Compound  Symmetry  System  Functional  Remark  Result
interface of β-Al0.5In0.5GaO3 with β-Al1.5Ga0.5O3 grown on β-In0.25Ga1.75O3(−201)  -  -  an ML model of a dielectric-dependent hybrid + SOC  this method failed a lab check  valence band offset of β-Al0.5In0.5GaO3 with respect to β-Al1.5Ga0.5O3 0.64 eV
Sr2Ga2Si3TeO10(0001) slab  R-3  -  ML-r2SCAN  -  E_vac − E_VBM 4.91 eV
Cu2InAlTe2Se2  C2  tellurium on the indium site (TeIn)  ML-r2SCAN with HSE06 band edges  further charges may be stable  ε(0/-) − Ev 0.81 eV
iron in copper at 800 K  -  -  ML-r2SCAN  -  free energy of solute segregation to grain boundaries -0.14 eV
amorphous Ta0.5Ge0.25B0.19Zr0.06O2.16  -  -  ML-r2SCAN with HSE06's shift  a learned potential made the glass; this method failed a lab check  estimated Tauc gap 4.97 eV
bromine in copper at 900 K  -  -  ML-r2SCAN  -  free energy of solute segregation to grain boundaries -1.09 eV
Cd2Si2Sb3AsS12  P21  -  ML-r2SCAN+rVV10  -  estimated band gap 2.14 eV
palladium (Pd)  Fm-3m  dilute Sc dopant  ML-r2SCAN  -  solution energy referenced to the solute's elemental chemical potential -3.69 eV
monoamminelithium chloride (Li(NH3)Cl)  Cmc21  (1 1 1) slab  ML-r2SCAN+rVV10  -  E_vac − E_VBM 6.59 eV
amorphous As31Sb22S47  -  -  ML-r2SCAN+rVV10  a learned potential made the glass  ρ 3.95 g/cc
Cs2SrBr4  I4/mmm  -  ML-r2SCAN  -  incompressibility 14.6 GPa
CsBe4Re2B3O16  Pnma  -  ML-r2SCAN  -  incompressibility 44.0 GPa
ZnTeSe2  P3m1  -  ML-HSE06  -  optical permittivity ε_opt 10.8
ThNa2P2  P-3m1  -  ML-r2SCAN  -  mh* 1.13 m0
Ca3In(BO3)3  R-3  -  ML-r2SCAN  -  εs 10.8
SiO2 covered by PbTa  -  -  ML-r2SCAN  a learned potential made the glass; this method failed a lab check  effective work function of the metal on the dielectric 4.12 eV
Ca2Mo3(0 1 0) slab  Cmce  -  an ML model of the study of adsorption in HSE06+D4 (starting from r2SCAN's structures)  -  E_ads(H) from HSE06+D4 -0.74 eV
interface of PbHf0.75Sn0.25O3 with BaSnO3 grown on KNbO3(001)  -  -  an ML model of a dielectric-dependent hybrid + SOC  this method failed a lab check  conduction band offset of BaSnO3 with respect to PbHf0.75Sn0.25O3 -0.77 eV
Sr4ZnSb3  Pm-3m  -  ML-r2SCAN+rVV10  -  incompressibility 36.0 GPa
Cd4TeSe3  R3m  substitutional fluorine impurity at the selenium site (FSe), Δμ at the growth limit of lowest defect ΔHf  ML-r2SCAN+rVV10 with HSE06 band edges  further charges may be stable  energy of defect formation with the Fermi level at the gap centre 1.00 eV
Cd(0001) on Li2O(110) (antifluorite structure)  -  -  ML-r2SCAN+rVV10  this method failed a lab check  work of separation 0.68 J/m²
Ta3MnNb6Mo2W3  P21/m  -  ML-r2SCAN  -  shear modulus G 71 GPa
Sr3Ca10Mg5Sc2Cu5  P4/mmm  -  ML-r2SCAN  -  ωp 2.81 eV
ReNi2MoN4  P4/nmm  -  ML-r2SCAN  -  ωp 3.32 eV